ML estimates for materials that may not exist

- Tl4AgF5 (R-3m): ML-r2SCAN, quasi-harmonic to first order average linear CTE at room temperature (r2SCAN) 29 ppm/°C
- Y3Bi2Po (Immm): ML-r2SCAN, quasi-harmonic to first order average linear CTE at room temperature (r2SCAN) 12 ppm/°C